Estimates from a network trained on simulations for possibly hypothetical materials (not simulated directly)

Calculations on the ZnSTe (Te content 37.5%)/SiGe (Ge content 53.125%) heterojunction grown on Si(001) with ML-HSE06+SOC (remark: this method failed a lab check) yield an Ev(first layer) - Ev(second layer) of -0.57 eV.

Calculations on amorphous silicon-nitrogen-hydrogen (55 at.% Si, 6 at.% N and 39 at.% H, density 2.264 g/cm³) with ML-r2SCAN+rVV10 (remark: a learned potential made the glass) yield an energy of formation of 0.12 eV per atom.

Calculations on CuAuIn2Se4 (copper gold indium selenide) [I-42m] with ML-r²SCAN yield a ΔEf of -0.45 eV per atom.

Calculations on amorphous Bi63Ca37 oxynitride with 50% N with ML-r2SCAN+rVV10 (remark: a learned potential made the glass) yield an elastic modulus (E) of 43.3 GPa.